Estimates for ideal, clean interfaces

[ML-r²SCAN+rVV10] LiI(111) [Fm-3m] on InP(110) [F-43m]: work of separation W_sep = 0.34 J/m²
[ML-r²SCAN+rVV10] Ar(100) [Fm-3m] on RbLaO2(10-14) [R-3m]: work of separation W_sep = 0.12 J/m²
[ML-r²SCAN+rVV10] Bi2Se3(0001) [R-3m] on Rb2PbCl6(111) [Fm-3m]: work of separation W_sep = 0.22 J/m²
[ML-r²SCAN+rVV10] P21/m Nb2Se3(10-1) on Pnma LaInO3(001) (remark: this method failed a lab check: work of separation): work of separation W_sep = 0.79 J/m²
[ML-r²SCAN+rVV10] ZrRu(110) [Pm-3m] on PdGe(111) [Pnma]: work of separation W_sep = 3.57 J/m²
[ML-r²SCAN+rVV10] NaHF2(11-20) [R-3m] on BaMg2As2(0001) [P-3m1]: work of separation W_sep = 0.67 J/m²
[ML-r²SCAN+rVV10] Hf5Al3N(0001) [P63/mcm] on Ni3Sn4(20-1) [C2/m]: work of separation W_sep = 2.8 J/m²
[ML-r²SCAN+rVV10] Ge2As2Te5(0001) [P-3m1] on SrCuAs(0001) [P63/mmc]: work of separation W_sep = 0.94 J/m²
[ML-r²SCAN+rVV10] I4/m Nb5Se4(110) on I-42m Ag2BaGeS4(001) (remark: this method failed a lab check: work of separation): work of separation W_sep = 0.64 J/m²
[ML-r²SCAN+rVV10] Pm-3n Nb3Pt(111) on Pmn21 AgCu2PS4(010) (remark: this method failed a lab check: work of separation): work of separation W_sep = 3.38 J/m²
[ML-r²SCAN+rVV10] film of Ga(010) on PtSi(111) (MnP type) (remark: this method has passed no lab check, and failed one on pairs that react): work of separation W_sep = 2.18 J/m²
[ML-r²SCAN+rVV10] film of Y(0001) on MoO2(−101) (tugarinovite type) (remark: this method has passed no lab check, and failed one on pairs that react): work of separation W_sep = 3.74 J/m²
[ML-r²SCAN+rVV10] Pm-3m HoRh(111) on P-6m2 WN(10-12): work of separation W_sep = 4.16 J/m²
[ML-r²SCAN+rVV10] NiMnSb(111) [F-43m] on CuAl(001) [C2/m]: work of separation W_sep = 2.9 J/m²
[ML-r²SCAN+rVV10] RuB2(110) [Pmmn] on Sn(110) [I41/amd]: work of separation W_sep = 1.97 J/m²
[ML-r²SCAN+rVV10] LaSn3(100) [Pm-3m] on Ba4As2O(101) [I4/mmm] (remark: this method failed a lab check: work of separation): work of separation W_sep = 0.99 J/m²
[ML-r²SCAN+rVV10] PtSn(10-10) [P63/mmc] on ScAuSn(110) [F-43m] (remark: this method failed a lab check: work of separation): work of separation W_sep = 1.87 J/m²
[ML-r²SCAN+rVV10] Ti3AlN(110) [Pm-3m] on CdS(11-20) [P63mc] (remark: this method failed a lab check: work of separation): work of separation W_sep = 2.7 J/m²
[ML-r²SCAN+rVV10] film of In(101) on Zr-terminated Zr2SnC(0001) (211 MAX type) (remark: this method has passed no lab check, and failed one on pairs that react): work of separation W_sep = 3.13 J/m²
[ML-r²SCAN+rVV10] ZrNi3(10-10) [P63/mmc] on YSe(100) [Fm-3m]: work of separation W_sep = 2.25 J/m²
[ML-r²SCAN+rVV10] ScGe2(010) [Cmcm] on PbTe(111) [Fm-3m] (remark: this method failed a lab check: work of separation): work of separation W_sep = 1.12 J/m²
[ML-r²SCAN+rVV10] R-3m RbHoS2(0001) on P-3m1 Nd2O3(0001): work of separation W_sep = 0.19 J/m²
[ML-r²SCAN+rVV10] CaWO4(001) [I41/a] on ZrO2(110) [Fm-3m]: work of separation W_sep = 1.13 J/m²
[ML-r²SCAN+rVV10] Mo2C(101) [Pbcn] on Ti2AlC(0001) [P63/mmc]: work of separation W_sep = 4.56 J/m²
[ML-r²SCAN+rVV10] film of Tl(0001) on Ca-terminated CaTiO3(010) (orthorhombic perovskite type) (remark: this method failed a lab check: a work of adhesion's change between two substrates): work of separation W_sep = 0.48 J/m²
[ML-r²SCAN+rVV10] ZnSnAs2(110) [I-42d] on Sr2SnS4(010) [Ama2]: work of separation W_sep = 0.61 J/m²
[ML-r²SCAN+rVV10] I4/mcm Ta2Ni(110) on Im-3m V(100): work of separation W_sep = 4.99 J/m²
[ML-r²SCAN+rVV10] PrCd(110) [Pm-3m] on HfSiO4(101) [I41/amd] (remark: this method failed a lab check: work of separation): work of separation W_sep = 1.68 J/m²
[ML-r²SCAN+rVV10] YNiSb(100) [F-43m] on PtS2(0001) [P-3m1]: work of separation W_sep = 1.27 J/m²
[ML-r²SCAN+rVV10] Nb5Te4(110) [I4/m] on Al(100) [Fm-3m]: work of separation W_sep = 1 J/m²
[ML-r²SCAN+rVV10] TiGa3(112) [I4/mmm] on MoSi2(001) [I4/mmm]: work of separation W_sep = 2.69 J/m²
[ML-r²SCAN+rVV10] Sm2O2S(0001) [P-3m1] on Gd3BiO3(001) [C2/m]: work of separation W_sep = 1.14 J/m²